Estimates, from a fitted model

Columns: ML-estimated formation enthalpy [eV/atom]; ML-estimated Debye temperature [kelvin]; ML-estimated shear modulus [GPa]; ML-estimated bulk modulus [GPa]; ML-estimated thermal conductivity [W/(m K)]
Co₆Dy₂Fe = -0.21, 291, 48.4, 129, 12
MgO5 = -0.85, 442, 25.3, 32.5, 3.6
Ba₂MoS₅ = -1.53, 235, 18.9, 34.8, 1.1
CF₁₃Rb₄Ru₂ = -2.47, 216, 11.6, 23.6, 0.9
GaSCl = -1.16, 214, 12.4, 20.6, 2.3
CCdN₁₄Zr₉ = -1.46, 479, 79, 198, 4.3
Ni₂O₄S = -1.33, 484, 49.8, 95, 4.5
S₁₃Si₄ = -0.62, 229, 8.5, 12.8, 4.0
Cd₂N = 0.27, 233, 32.3, 90, 9
B₃Cs₃N₄ = -0.93, 204, 13.0, 33.9, 2.3
AsBGdSb = -0.57, 267, 40.3, 80, 6.9
Ba₁.₂₅In₀.₇₅ = -0.43, 128, 9.0, 19.0, 0.68
Co4PbRu4 = 0.11, 349, 81, 215, 18
GdMgH5 = -0.46, 480, 45.0, 62, 3.6
SmH3 = -0.61, 400, 47.3, 78, 5.3
Ag₇AlO₁₄S₃ = -1.23, 235, 15.1, 66, 0.79
LaSe₅ = -0.98, 184, 15.3, 27.4, 1.2
Tm₀.₈₁₆Gd₀.₁₄₄Te = -1.56, 182, 26.8, 60, 7.4
GdO₂ = -3.28, 402, 65, 160, 5.3
Cs₂Ti₀.₁Ge₀.₉I₆ = -1.00, 100, 5.1, 10.7, 0.37
GdPd₀.₆Pt₁.₄ = -1.02, 234, 59, 149, 13
Gd₀.₈₅Pr₀.₁₅CoO₂.₉₆₈ = -2.62, 484, 97, 186, 4.0
MnSe₄ = -0.37, 205, 18.7, 33.0, 1.7
BaCoO₆SiSm = -2.97, 434, 63, 122, 2.3
O₉Se₂W = -1.08, 259, 18.7, 27.3, 2.8
Mg2C = -0.06, 795, 88, 98, 20
InSe₂ = -0.47, 182, 15.6, 32.2, 1.5
F₃HgMn = -2.26, 253, 24.4, 76, 1.7
Au₃Ca₃In₃Ni₂ = -0.50, 218, 29.2, 75, 30
Ga₁.₈₈Al₀.₁₂S₃ = -1.06, 314, 25.2, 47.4, 2.2
TlNO2 = -0.39, 159, 9.0, 22.9, 1.4
Ni₀.₉₃Mn₀.₀₇O = -1.31, 588, 89, 192, 16